ZnAl2S4 (space group Fd-3m), Ni on Zn's site by ML-DFT-HSE06 (remark: further charges may be stable) → (+1/0) donor level above the valence band 0.3 eV
Ca₄H₆Te (space group #137) by ML-DFT-r2SCAN → conduction-band effective mass 0.9 m_0
Ba₃Si₂As₄ (space group #15), phosphorus substitutional on arsenic (PAs) by ML-r2SCAN+rVV10 with HSE06 band edges (remark: further charges may be stable) → (+1/0) donor level above the valence band 0.0 eV
Zr₂Ni₂Ag (space group #127), (3 0 1) surface plane by ML-RPBE → DFT-RPBE adsorption energy E_ads of H -0.7 eV